ML BiOCl supported on Cu(100) was studied in ML-r2SCAN+rVV10 with HSE06 band edges (remark: this method failed a lab check), where its electron barrier equals -0.4 eV. Within ML-hybrid DFT (HSE06), Rb2PdTe2 in #71 is found to have an electronic permittivity of 6.2.